# Learned estimates of DFT results for real and hypothetical materials (not calculations)

Crystal  Space group  Case  Theory  Remark  Result
Ge2ON2(110) with a SrO(100) overlayer, lattice match 2  -  -  ML-r2SCAN+rVV10  this method failed a lab check  work of separation 1.57 J/m²
Rh2Si on O-terminated diamond(001)  -  -  ML-r²SCAN  -  interface energy -1.08 J/m²
Sr0.5Pb0.5Zr0.25Hf0.75O3/CaZrO3 interface (substrate: KTaO3(001))  -  -  an ML model of a dielectric-dependent hybrid + spin-orbit coupling  this method failed a lab check  electron barrier from the first layer into the second 1.11 eV
BeInGaS4  P-6  -  ML-r2SCAN, quasi-harmonic to first order  -  mean linear thermal expansion at 300 K by r2SCAN 7.1 10⁻⁶/K
amorphous 54.4SiO2–20.9Al2O3–19MgO–5.7Ga2O3 (mol%)  -  -  ML-r²SCAN  a learned potential made the glass  static dielectric constant 6.57
amorphous 51.8SiO2–17.6Ta2O5–30.6ZrO2 (mol%)  -  -  ML-r2SCAN+rVV10  a learned potential made the glass  Young's modulus 78 GPa
Ca4La6Al2Ga6Ni3  Cmcm  -  ML-r²SCAN  -  resistivity at 300 K 193 μΩ cm
(100)-oriented TaNbSiO7 surface  P213  -  ML-RPBE  -  adsorption energy of C by RPBE 3.79 eV
TiMnB4  Pbam  -  ML-r²SCAN  -  resistivity at 300 K 35.9 μΩ cm
BaCd15Be8O24  P1  -  ML-r²SCAN  -  shear modulus 37.5 GPa
Fe3Si5  P-4n2  -  ML-r²SCAN  -  bulk modulus 198 GPa
Hf3Zr3RhSb2  P-62m  -  ML-r²SCAN  -  bulk modulus 131 GPa
Ac3Ag3As4  I-43d  V_Ag defect, in the growth environment that most promotes this defect  ML-r2SCAN with HSE06 band edges  further charges may be stable  formation energy with Fermi level in mid gap 0.04 eV
Ta4Si  C2  -  ML-r²SCAN  -  resistivity at 300 K 154 μΩ cm
CaY2Po4  C2/m  -  ML-HSE06 with spin-orbit coupling  -  estimated band gap 0.91 eV
Ba2SrWO6  C2/m  La_Sr defect  ML-r2SCAN with HSE06 band edges  further charges may be stable  transition level above valence band (+1/0) 3.96 eV
AgCoSe2  C222  (010) surface  ML-r²SCAN  -  surface energy 0.31 J/m²
MgHg2Te2S  Cmc21  -  ML-r²SCAN  -  formation energy -0.55 eV per atom
In0.375Al0.625P/Al0.875Ga0.125As on InP(110)  -  -  ML-HSE06 + spin-orbit coupling  this method failed a lab check  hole barrier from the first layer into the second -0.26 eV
TlGeF5  C2/c  -  ML-r²SCAN  -  mean electron effective mass 0.83 electron masses
V5HgAs4Pb2O23  P-1  -  ML-r2SCAN+U and HSE06  -  static dielectric constant 19.3
amorphous SiO2/HfO2 with an oxide layer of 75% Pb and 25% Ag  -  -  ML-r²SCAN  a learned potential made the glass; this method failed a lab check; the HfO2 is largely crystalline  threshold shift -0.926 V
largely disordered PbPd on amorphous HfO2 with 2 O/nm² between them  -  -  ML-r²SCAN  a learned potential made the glass  unrelaxed work of separation 1.65 J/m²
K4F2TiGe4O13  P4nc  -  ML-r²SCAN  -  estimated band gap 2.83 eV
β-(AlxGa1−x)2O3 (x = 0.375)/β-Al1.5In0.25Ga0.25O3 interface (substrate: β-Al1.25In0.5Ga0.25O3(−201))  -  -  an ML model of a dielectric-dependent hybrid + spin-orbit coupling  this method failed a lab check  hole barrier from the first layer into the second 0.12 eV
ScNi2/Si(111), with Ge segregated at the interface  -  -  ML-r2SCAN with HSE06 band edges  this method failed a lab check  electron barrier 0.39 eV
MnAs2F12  P-1  -  ML-r2SCAN+U+rVV10  -  mean electron effective mass 0.81 electron masses
BaCa2H6  P21  -  ML-r²SCAN  -  formation energy -0.60 eV per atom
ZrCuPd2  Pmmn  -  ML-r²SCAN  -  formation energy -0.61 eV per atom
CsCaAs4  F-43m  -  ML-r²SCAN  -  plasma frequency 3.40 eV
BiSbTeO6  P-1  -  ML-HSE06  -  estimated band gap 3.54 eV
a-C79H21 (density 1.873 g/cm³)  -  -  ML-r2SCAN+rVV10  a learned potential made the glass  formation energy 0.36 eV/atom